ML-r²SCAN predicts that Gd₃YSc₂Al₈Ir₉ (Cm, No. 8) has a bulk modulus of 143 GPa.
ML-r²SCAN+rVV10 predicts that C₇H₁₁HgI₂Pt₂ (Pm, No. 6) has a hole effective mass mp* of 2.0 m_0.
ML-r²SCAN+rVV10 predicts that the Sn (100)/O-terminated PtCoO₂ (011̄1) interface (remark: this method failed a lab check) has a work of separation of 1.8 J/m2.
ML-r²SCAN+rVV10 gives (Bi₂O₃)₀.₂₇₇(SiO₂)₀.₅₄(La₂O₃)₀.₁₂₄(Nb₂O₅)₀.₀₅₈ glass (remark: a learned potential made the glass) a gravimetric density of 5.9 g/cc.
ML-r²SCAN+rVV10 predicts that C₈H₄As₈Pb₂ (P1̄, No. 2) has an E_f of 0.1 eV/atom.
ML-r²SCAN+rVV10 predicts that amorphous Ag16Ga6Te78 (remark: a learned potential made the glass) has a per-atom formation energy of 0.0 eV/atom.
ML-r²SCAN gives a single tungsten impurity atom in antimony (I4₁/amd, No. 141) an enthalpy of solution from the pure element of 2.7 eV.
ML-r²SCAN gives Hf in Ag at 400 K a Gibbs free energy of grain boundary segregation of -0.1 eV.
ML-r²SCAN predicts that the (001) surface of Mg2ReB2 (P4/mbm) has an E_vac − EF of 3.3 eV.
ML-r²SCAN predicts that a single magnesium impurity atom in elemental silver (P6₃/mmc, No. 194) has an enthalpy of solution from the pure element of -0.5 eV.
ML-r²SCAN gives a neutral vacancy on the Ta sublattice (V(Ta)) in TaW₂N₅ (I4mm, No. 107) (Ta-rich chemical potentials) a formation energy E_f of 4.8 eV.
an ML model of a dielectric-dependent hybrid + spin-orbit coupling gives BiAl0.75Lu0.25O3/KTa0.5Sb0.5O3 on Ba0.5Pb0.5TiO3(001) (remark: this method failed a lab check) an electron barrier from BiAl₀.₇₅Lu₀.₂₅O₃ into KTa₀.₅Sb₀.₅O₃ of 1.2 eV.
ML-r²SCAN gives a single iron impurity atom in rhenium (P6₃/mmc, No. 194) an enthalpy of solution from the pure element of 0.3 eV.
ML-r²SCAN+rVV10 gives Tm₂O₂S (011̄1) [P3̄m1]/Ba₄Ta₂O₉ (0001) [P6₃/m] (remark: this method failed a lab check) a work of separation of 0.4 J/m2.
ML-r²SCAN+rVV10 predicts that amorphous In66Mg23Sb11 oxide (remark: a learned potential made the glass) has an elastic modulus of 112 GPa.
ML-r²SCAN+rVV10 gives TaAsSe (C2, No. 5) an E_f of -0.6 eV/atom.